Please note that all values here are machine-learned estimates of the indicated method's results, not actual calculations or measurements. Some random noise has been added.

We consider Pt(001) on Pd-ended PdCoO2(0001) (delafossite structure) with a sheet density of 3.6e14 N atoms per cm² between them (remark: this method has passed no lab check, and failed one on pairs that react), for which the ML-estimated r2SCAN+rVV10 relaxed work of separation (impurity left on the energetically preferred surface) is 3.7 J/m².
For the Ru(0001)/tetragonal zirconia-type HfO2(001) interface with N at a coverage of 1/2 ML (remark: this method failed a lab check: a work of adhesion's change between two substrates), ML-estimated r2SCAN+rVV10 gives the relaxed work of separation (impurity left on the energetically preferred surface) as about 1.5 J/m².
ML-estimated r2SCAN puts the separation energy per unit area (after relaxation, impurity kept on the side that minimizes the energy) for the TiN(001)/W5Si3-type Mo5Si3(101) junction incorporating an amount of Zr equivalent to 0.14 ML (remark: not checked against measurements) at about 1.4 J/m².
The ML-estimated r2SCAN number for the interfacial work of separation (both surfaces relaxed, impurity retained by the one that binds it more strongly) of the Au(111)/rutile-type RuO2(110) boundary decorated with Mn at 3/4 monolayer coverage (remark: not checked against measurements) is about 1.7 J/m2.
We consider the Cd(0001)/B-ended aluminium diboride-type HfB2(0001) boundary decorated with H at a dose of 3.9e14 cm^-2 (remark: not checked against measurements), for which the ML-estimated r2SCAN relaxed adhesion energy (work per area to split the interface, minimized over which surface keeps the impurity) is 0.66 J/m².
According to ML-estimated r2SCAN+rVV10, the film-substrate work of separation (including relaxation, with the impurity remaining on the surface where it is more stable) for the Ni(111)/ZrN(110) (rock salt structure) interface after the addition of 1.4e15 S atoms per square centimetre (remark: this method has passed no lab check, and failed one on pairs that react) equals 2.4 J/m2.
Entry for Ta-ended TaN(0001) (tungsten carbide structure) coated with Nb(110), with 7.2e14 atoms/cm² of Cl at the boundary (remark: not checked against measurements): ML-estimated r2SCAN relaxed work of separation (cost per unit area of detaching the film, with the impurity on the more favourable face) = 0.3 J/m2.
Result for the interface between Na(110) and TaB(111) (CrB structure) containing 4.1 S atoms per square nanometre (remark: not checked against measurements), ML-estimated r2SCAN level, relaxed film-substrate work of separation: 1.0 J/m².
Here the interfacial work of separation (both surfaces relaxed, impurity retained by the one that binds it more strongly) for an overlayer of Pd(001) on SnO2(101) (rutile structure) with a sheet density of 7.4e14 C atoms per cm² at the buried interface (remark: not checked against measurements) is given by ML-estimated r2SCAN as 0.6 J/m².
For reference, the ML-estimated r2SCAN film-substrate work of separation (including relaxation, with the impurity remaining on the surface where it is more stable) for Cu(001) in contact with corundum-type Al2O3(11-20) across an interface containing a sheet density of 2.8e14 Cr atoms per cm² (remark: not checked against measurements) is about 0.7 J/m².
When Nb(110)/B-ended CuAl2-type Ta2B(001) with 7.5e14 atoms/cm² of F between film and substrate (remark: not checked against measurements) is treated with ML-estimated r2SCAN, the film-substrate work of separation (including relaxation, with the impurity remaining on the surface where it is more stable) is 0.9 J/m2.
We report the ML-estimated r2SCAN interfacial work of separation for Pt(001) bonded to WO3(010) (monoclinic tungsten trioxide structure) with Cl at an areal density of 7.2 nm^-2 in between (remark: not checked against measurements) as about 0.1 J/m2.
Next is Pt(001) in contact with SrMoO4(112) (scheelite structure) across an interface containing Cr at an areal density of 10.2 nm^-2 (remark: not checked against measurements), where ML-estimated r2SCAN puts the relaxed interfacial work of separation at 1.32 J/m².
Going by ML-estimated r2SCAN, the relaxed adhesion energy (work per area to split the interface, minimized over which surface keeps the impurity) for Cr(110) deposited over 9.7 atoms of Cl per square nanometre on matlockite-type LaOBr(001) (remark: not checked against measurements) should be 0.0 J/m².
